Estimates, from a fitted model

# ML-estimated thermal conductivity κ [W/(m K)]; ML-estimated characteristic Debye temperature [K]; ML-estimated melting point T_m [K]; ML-estimated bulk modulus [GPa]; ML-estimated formation enthalpy [eV per atom]
In<sub>3</sub>VSe<sub>7</sub> (indium vanadium selenide) (R3m): 0.69, 169, 1037, 30, -0.59
Te<sub>4</sub>Mo<sub>3</sub>Br: 2.37, 161, 1215, 37, -0.39
Al<sub>0.49</sub>In<sub>0.51</sub>As (aluminum indium arsenide): 7.8, 299, 1362, 68, -0.44
Li<sub>2</sub>HfO<sub>3</sub> (lithium hafnium oxide): 3.88, 488, 2058, 100, -3.09
BaBi2GeSe6: 0.397, 174, 1087, 34, -0.75
TiO0.882B0.098: 4.63, 654, 2286, 210, -2.63
In<sub>2</sub>Na<sub>2</sub>B<sub>2</sub>TeO<sub>10</sub>: 2.50, 433, 1486, 100, -2.04
Si<sub>2</sub>Ti<sub>2</sub>O<sub>7</sub> (Fd-3m): 6.5, 840, 1879, 250, -3.11
Li<sub>0.6</sub>Sn<sub>2</sub>As<sub>1.4</sub>N<sub>0.6</sub>: 2.00, 239, 868, 48, -0.20
Al<sub>5</sub>ZnS<sub>8</sub> (aluminum zinc sulfide): 2.71, 450, 1437, 90, -1.30
Sc<sub>0.11</sub>Ga<sub>0.89</sub>N (scandium gallium nitride): 18.2, 597, 2110, 180, -0.84
SnAl<sub>2</sub>Lu<sub>2</sub>P<sub>6</sub>O<sub>23</sub>: 2.86, 493, 1539, 90, -2.91
Cd<sub>0.93</sub>Mn<sub>0.07</sub>Te (cadmium manganese telluride): 2.36, 155, 1208, 41, -0.50
BeAl1.98Cr0.02O4: 28.6, 1045, 2227, 240, -3.42
Tm<sub>2</sub>Rh<sub>2</sub>Al intermetallic (Immm): 19.5, 246, 1637, 120, -0.93
LiY<sub>0.68</sub>Lu<sub>0.32</sub>F<sub>4</sub> (lithium yttrium lutetium fluoride): 4.32, 400, 1124, 80, -4.05